# Machine-learning estimates (not calculations)

crystal  space group  system  functional  ionization energy [eV]
Sr<sub>5</sub>CaAgAsO<sub>8</sub>  Cmmm  (001) slab, from the bulk band edges  ML-DFT-r2SCAN  3.39